At the ML-r2SCAN+rVV10 level, PtSnBi3 (space group C2/m, no. 12) shows a predicted band gap of 0.00 eV.